Output of a DFT surrogate for possibly hypothetical materials (not first-principles results).

With ML-DFT (r2SCAN), we obtain for Ni3Ag5 in No. 65 an estimated band gap of 0.00 eV.
Calculations on Cd2AsSe in No. 141 with ML-r2SCAN+rVV10 yield a plasma frequency of 3.38 eV.
With ML-r2SCAN+rVV10, we obtain for bilayer NbOF3 (remark: this method failed a lab check) a work of separation of 0.341 J/m².
Calculations on Ba2ZnAu3As4 in Pm with ML-hybrid DFT (HSE06) yield an estimated band gap of 0.00 eV.